Properties predicted by machine learning for known or invented materials.

When CrV9Pt2 in P4/mmm is calculated with ML-DFT (r2SCAN), the bulk modulus is 206 GPa.